Approximate values from a learned model (not calculations):

Q: What does ML-r²SCAN+rVV10 with HSE06 band edges give for a DyH2(110)/Ba2PdF6(100) Schottky contact (remark: this method failed a lab check; 4f levels left out)?
A: The ΦBn is 1.00 eV.

Task: estimate the ML-r²SCAN+rVV10 with HSE06 band edges result for a Nb(100)/LaOCl(001) Schottky contact (remark: this method failed a lab check).
Answer: ΦBn 1.01 eV

Task: estimate the ML-r²SCAN+rVV10 with HSE06 band edges result for a Ti5Si4(100)/GdNbO4(010) Schottky contact (remark: this method failed a lab check; 4f levels left out).
Answer: ΦBn 0.77 eV

Task: estimate the ML-r²SCAN+rVV10 with HSE06 band edges result for a WB(001)/AlN(10-10) Schottky contact (remark: this method failed a lab check).
Answer: ΦBn 2.88 eV

Task: estimate the ML-r²SCAN+rVV10 with HSE06 band edges result for a cubic TaN(100)/GaBO3(10-14) Schottky contact (remark: this method failed a lab check).
Answer: ΦBn 1.48 eV

Q: What does ML-r²SCAN+rVV10 with HSE06 band edges give for a NiS(10-11)/cubic ZnS(110) Schottky contact (remark: this method failed a lab check)?
A: The ΦBn is 1.85 eV.

Q: What does ML-r²SCAN+rVV10 with HSE06 band edges give for I41md TaP(101) on Fdd2 Sr3As4(010) (remark: this method failed a lab check)?
A: The ΦBn is 0.45 eV.

Q: What does ML-r²SCAN+rVV10 with HSE06 band edges give for a Pb(111)/TeO3(0001) Schottky contact (remark: this method failed a lab check)?
A: The ΦBn is -0.10 eV.

Task: estimate the ML-r²SCAN+rVV10 with HSE06 band edges result for a Cu6Sn5(110)/AgGaSe2(110) Schottky contact (remark: this method failed a lab check).
Answer: ΦBn 0.39 eV

Task: estimate the ML-r²SCAN+rVV10 with HSE06 band edges result for Pnma Pd3B(001) on Fd-3m C(110), fit 4 (remark: this method failed a lab check).
Answer: ΦBn 4.29 eV

Task: estimate the ML-r²SCAN+rVV10 with HSE06 band edges result for a ZrN(100)/PbS(100) Schottky contact (remark: this method failed a lab check).
Answer: ΦBn -0.66 eV

Task: estimate the ML-r²SCAN+rVV10 with HSE06 band edges result for Fm-3m Al(111) on R-3m RbHoS2(11-20) (remark: this method failed a lab check; 4f levels left out).
Answer: ΦBn 0.70 eV

Task: estimate the ML-r²SCAN+rVV10 with HSE06 band edges result for a Mo2C(010)/KMgF3(100) Schottky contact, coincidence cell 3 (remark: this method failed a lab check).
Answer: ΦBn 3.37 eV

Task: estimate the ML-r²SCAN+rVV10 with HSE06 band edges result for Pm-3m ScPt3(100) on P-3m1 SrZn2P2(0001) (remark: this method failed a lab check).
Answer: ΦBn 0.68 eV

Task: estimate the ML-r²SCAN+rVV10 with HSE06 band edges result for Pm-3n V3Si(100) on I-42d MgGeP2(001) (remark: this method failed a lab check).
Answer: ΦBn 1.04 eV

Q: What does ML-r²SCAN+rVV10 with HSE06 band edges give for a Ti5Si4(001)/BaO2(110) Schottky contact (remark: this method failed a lab check)?
A: The ΦBn is 0.89 eV.

Task: estimate the ML-r²SCAN+rVV10 with HSE06 band edges result for a Cu6Sn5(001)/K2S3(010) Schottky contact, coincidence cell 3 (remark: this method failed a lab check).
Answer: ΦBn 0.78 eV

Task: estimate the ML-r²SCAN+rVV10 with HSE06 band edges result for an AuSn(10-10)/ZnIn2Se4(100) Schottky contact (remark: this method failed a lab check).
Answer: ΦBn 0.48 eV

Q: What does ML-r²SCAN+rVV10 with HSE06 band edges give for Fm-3m NbN(100) on R3m Sb2TeSe2(0001) (remark: this method failed a lab check)?
A: The ΦBn is -0.40 eV.

Q: What does ML-r²SCAN+rVV10 with HSE06 band edges give for a Mo5Si3(110)/MgO(100) Schottky contact, coincidence cell 2 (remark: this method failed a lab check)?
A: The ΦBn is 3.15 eV.

Task: estimate the ML-r²SCAN+rVV10 with HSE06 band edges result for P63/mmc Ru(0001) on Fm-3m SrO(100) (remark: this method failed a lab check).
Answer: ΦBn 2.15 eV

Task: estimate the ML-r²SCAN+rVV10 with HSE06 band edges result for I41md TaAs(001) on I4/mmm Ca4Bi2O(001) (remark: this method failed a lab check).
Answer: ΦBn 0.19 eV

Q: What does ML-r²SCAN+rVV10 with HSE06 band edges give for a Mo2B(211)/Rb2Se3(110) Schottky contact (remark: this method failed a lab check)?
A: The ΦBn is 1.03 eV.

Q: What does ML-r²SCAN+rVV10 with HSE06 band edges give for a LaPd3(110)/AlF3(11-20) Schottky contact, coincidence cell 2 (remark: this method failed a lab check)?
A: The ΦBn is 2.58 eV.

Task: estimate the ML-r²SCAN+rVV10 with HSE06 band edges result for a TaO2(110)/GeSe(001) Schottky contact, coincidence cell 3 (remark: this method failed a lab check).
Answer: ΦBn 0.67 eV

Q: What does ML-r²SCAN+rVV10 with HSE06 band edges give for Cmcm FeAl6(111) on F-43m CdS(110) (remark: this method failed a lab check)?
A: The ΦBn is 0.04 eV.

Q: What does ML-r²SCAN+rVV10 with HSE06 band edges give for a LiGa(100)/NbFeSb(100) Schottky contact (remark: this method failed a lab check)?
A: The ΦBn is 0.46 eV.

Q: What does ML-r²SCAN+rVV10 with HSE06 band edges give for an Au(110)/BaGeO3(001) Schottky contact, coincidence cell 2 (remark: this method failed a lab check)?
A: The ΦBn is 2.22 eV.

Q: What does ML-r²SCAN+rVV10 with HSE06 band edges give for a ScS(100)/AlAs(110) Schottky contact (remark: this method failed a lab check)?
A: The ΦBn is 0.93 eV.

Q: What does ML-r²SCAN+rVV10 with HSE06 band edges give for a HfSiS(001)/Bi4Ge3O12(110) Schottky contact (remark: this method failed a lab check)?
A: The ΦBn is 1.47 eV.

Task: estimate the ML-r²SCAN+rVV10 with HSE06 band edges result for a LaTe(100)/Sr2SnS4(100) Schottky contact (remark: this method failed a lab check).
Answer: ΦBn 0.44 eV

Q: What does ML-r²SCAN+rVV10 with HSE06 band edges give for a Ru2Si(010)/BeS(110) Schottky contact (remark: this method failed a lab check)?
A: The ΦBn is 1.65 eV.